Approximate values: calculated results with some random noise added.

For Si incorporated on the B sublattice adjacent to Si incorporated on the B sublattice in BN (F-43m, #216), approximate PBE0 gives the E(2+/+) - E_VBM as 4.7 eV.
If you need the segregation energy relative to bulk silicon for Be substituting for Si at the interface between GaP and the Si(001) substrate (0.84×10¹⁴ cm⁻²), approximate r²SCAN gives -1.4 eV.
What does approximate r²SCAN give for the 3D migration barrier of interstitial Cl (Cl(i)) diffusion in bixbyite O3Sc2 (Ia-3, #206, q=+1)? about 1.9 eV.
Approximate r2SCAN with HSE06 band edges barrier height Φ_Bn for the Ta/AlAs(001) interface (remark: this method failed a lab check: a barrier's change between two contacts on one III–V crystal; this method failed a lab check: a barrier's change between two nitrides or other such compounds on Si or Ge): 0.66 eV.
Approximate r2SCAN+rVV10 puts the separation work for the HfSiO4(100)–Zn(0001) interface (remark: this method failed a lab check: a work of adhesion's change between two substrates) at 0.4 J/m^2.
Turning to Ti migration by the vacancy mechanism in Ir (Fm-3m, fcc, on Ir's site, paired with a vacancy of Ir), the approximate r²SCAN formation energy ΔE_f per vacancy amounts to about 1.31 eV.
Within approximate r²SCAN, the partition energy ΔE_part (in Ge relative to in Si) for magnesium substituted for germanium or silicon at the interface of Ge grown on Si(001) (1.69×10¹⁴ cm⁻²) comes to about -1.1 eV.
Note that the approximate HSE06 3D migration barrier for Mg migration by the interstitial mechanism in Ge (Fd-3m, diamond-cubic, charge +2) is about 0.98 eV.
[approximate HSE06] The partition energy ΔE_part (in Ge relative to in Si) for Sn in place of Ge or Si at the interface of Ge on Si(001) (1.69×10¹⁴ per cm²) is about -0.02 eV.
The metastable E_CBM - E(+/0) obtained with approximate HSE06 for O on As's site next to a vacancy of As in zinc-blende GaAs (F-43m) (remark: the host may rearrange around O_As–v_As(0); O_As–v_As can rearrange into a lower defect) is about 1.05 eV.
The segregation energy relative to bulk germanium obtained with approximate HSE06 for Si substituting for Ge at the interface between GaAs and the Ge(001) substrate (1.55×10¹⁴ cm⁻²) is about -0.01 eV.
With approximate HSE06, the pair binding energy (V(P) (q = -1) + H(i) (q = -1) -> (V(P)-H(i)) (q = -2), energy released on pairing) for H in an interstitial position adjacent to a vacancy on the P sublattice in zincblende GaP (remark: v_P–H_i(-2) can rearrange into a lower defect; v_P–H_i can rearrange into a lower defect; v_P can rearrange into a lower defect) is 0.96 eV.
Our approximate PBE0 estimate of the E(2+/+) - E_VBM for O vacancy in HfZrO4 (Pc, an ordered alloy) is about 4.28 eV.
